Estimated by a model fitted to DFT

At the ML-r²SCAN+rVV10 level, Li(100) on a BaGeF6(01-12) substrate (remark: this method failed a lab check: work of separation) shows a separation work of 1.13 J/m².
According to ML-r²SCAN+rVV10, InTe(100) on a Cu3Au(100) substrate has a separation work of 1.55 J/m².
At the ML-r²SCAN+rVV10 level, MoP(0001) on a Mo3B2(110) substrate shows a separation work of 6 J/m².
At the ML-r²SCAN+rVV10 level, FePt(101) on a BeO2H2(011) substrate (remark: this method failed a lab check: work of separation) shows a separation work of 0.64 J/m².
At the ML-r²SCAN+rVV10 level, YB2(11-20) on a CoS2(100) substrate shows a separation work of 3.02 J/m².
According to ML-r²SCAN+rVV10, Pt2Ge(10-10) on a TaSi2(10-10) substrate has a separation work of 3.76 J/m².
At the ML-r²SCAN+rVV10 level, VN(100) on a Zr2Si(211) substrate shows a separation work of 3.03 J/m².
According to ML-r²SCAN+rVV10, Fm-3m NaCl(100) on Immm RbO(001) has a separation work of 0.17 J/m².
At the ML-r²SCAN+rVV10 level, Pt(100) on a SiO2(110) (I-42d) substrate (remark: this method failed a lab check: work of separation) shows a separation work of 1.68 J/m².
At the ML-r²SCAN+rVV10 level, RbCaF3(100) on a Cu2CdSiTe4(001) substrate shows a separation work of 0.33 J/m².
According to ML-r²SCAN+rVV10, Pd(110) on a GaTe(20-1) substrate (remark: this method failed a lab check: work of separation) has a separation work of 1.55 J/m².
At the ML-r²SCAN+rVV10 level, Fm-3m HfN(100) on Fmmm Cs2P3(001) (remark: this method failed a lab check: work of separation) shows a separation work of 0.27 J/m².
According to ML-r²SCAN+rVV10, FeAl6(111) on a PtCoO2(0001) substrate has a separation work of 6.13 J/m².
At the ML-r²SCAN+rVV10 level, the PdSi(011)/K(110) interface (remark: this method has passed no lab check, and failed one on pairs that react) shows an ideal work of separation (W_sep) of 1.39 J/m².
At the ML-r²SCAN+rVV10 level, MoSi2(110) on a WN(0001) substrate shows a separation work of 5.25 J/m².
According to ML-r²SCAN+rVV10, CdP2(100) on a BaAu2P4(001) substrate has a separation work of 0.97 J/m².
According to ML-r²SCAN+rVV10, LiTl(111) on a Cs2PbCl6(111) substrate (remark: this method failed a lab check: work of separation) has a separation work of 1.99 J/m².
According to ML-r²SCAN+rVV10, the KCl(001)/CuZn(110) interface (remark: this method failed a lab check: a work of adhesion's change between two substrates) has an ideal work of separation (W_sep) of 0.33 J/m².
According to ML-r²SCAN+rVV10, PtSi(100) on a TaN(11-20) (P-62m) substrate has a separation work of 1.98 J/m².
According to ML-r²SCAN+rVV10, NiSi2(111) on a LaRh(001) substrate has a separation work of 2.65 J/m².
According to ML-r²SCAN+rVV10, Pnnm PtGe2(110) on Pm-3m ScF3(100) (remark: this method failed a lab check: work of separation) has a separation work of 0.38 J/m².
According to ML-r²SCAN+rVV10, RhTe(10-10) on a FePt(001) substrate has a separation work of 3.06 J/m².
At the ML-r²SCAN+rVV10 level, PtTe(0001) on an Ag(100) substrate shows a separation work of 1.21 J/m².
According to ML-r²SCAN+rVV10, the TaN-terminated Ta2N(11−21)/Co(0001) interface (remark: this method has passed no lab check, and failed one on pairs that react) has an ideal work of separation (W_sep) of 4.34 J/m².
At the ML-r²SCAN+rVV10 level, Sr3As4(110) on a SrHfO3(010) substrate shows a separation work of 0.97 J/m².
According to ML-r²SCAN+rVV10, TaN(10-10) (P-62m) on a Ge2ON2(100) substrate (remark: this method failed a lab check: work of separation) has a separation work of 3.79 J/m².
At the ML-r²SCAN+rVV10 level, CuSe2(010) on an Ir2Si(100) substrate shows a separation work of 2.28 J/m².
According to ML-r²SCAN+rVV10, Ti2O(0001) on a SrCaSi(100) substrate (remark: this method failed a lab check: work of separation) has a separation work of 1.42 J/m².
At the ML-r²SCAN+rVV10 level, Sc2C(0001) on a LaFeO3(110) substrate (remark: this method failed a lab check: work of separation) shows a separation work of 3.16 J/m².
According to ML-r²SCAN+rVV10, Ti(0001) on a CuSe2(101) substrate has a separation work of 4.56 J/m².
At the ML-r²SCAN+rVV10 level, P6/mmm MgB2(10-10) on I4/mcm Mo2B(211) shows a separation work of 5.24 J/m².
According to ML-r²SCAN+rVV10, TaNi3(010) on a LaP(100) substrate (remark: this method failed a lab check: work of separation) has a separation work of 3.4 J/m².